Estimates, from a fitted model

Columns: ML-estimated energy of formation [eV/atom]; ML-estimated Debye temperature [K]; ML-estimated Young's modulus [gigapascals]
KRh2O4 | -1.19 333 105
MnCo3O4 | -1.49 488 165
Ga7S10 | -1.07 309 64
CuAg2SnS4 | -0.33 220 47.3
GaRe3O12 | -1.66 251 48.2
GeNb2O6 | -2.53 455 159
TaCd | 0.13 267 168
LiH2 | -0.28 719 51
CoI3 | -0.26 122 21.3
NbN0.848Ge0.212 | -1.03 470 342
K2Cr2AgAuO9 | -1.48 234 36.3
WNF3 | -1.98 203 35.6
Ir2VGa | -0.45 319 275
Sr0.08Fe0.92O | -1.57 464 150
Fe2W3O8 | -1.85 381 164
Tb8CoSb3 | -0.79 220 86